According to ML-r²SCAN+rVV10 with HSE06 band edges, Ir2Si(100) (Pnma)/InP(110) (F-43m) (remark: this method failed a lab check) has an electron barrier of 0.43 eV.
At the ML-r²SCAN+U and HSE06 level, F6 Fe1 Ge2 (C2/c, no. 15) shows a static permittivity of 8.4.
According to ML-r²SCAN+rVV10 with HSE06 band edges, monolayer HfS2 on NbC(100) (remark: this method failed a lab check) has an electron barrier of 0.25 eV.
According to ML-r2SCAN, glassy Ga0.8Mg0.2O1.053N0.231 (remark: a learned potential made the glass) has an estimated gap with tail states of 2.57 eV.